Estimates, from a fitted model

For each compound: ML-estimated shear modulus μ [GPa]; ML-estimated Debye temperature Θ_D [kelvin]
WMn 110 368
Fe₄ScGe₂ 60 400
Cr₂NbSbO₈ 109 607
Co5Si2 83 470
Zn₀.₉₉₈₈Sr₀.₀₀₁₂CO₃ 55 546
Rb2PdN2 14.2 196
Cd₂Si 33.3 273
Cu₃YSr₂O₇ 67 444
CrFe₀.₂₅Ga₀.₇₅F₆ (R3̄, no. 148) 40.6 434
Nb₂Ba₄O₉ 31.9 303
CoYbSbO 43.2 251
Zn9Cd6Sb10 17.3 183
Co₂MgC 83 496
dinickel germanide 49.1 339
Ba₀.₉₄Sr₀.₀₆O 36.1 287
BiSb (R3m) 16.9 154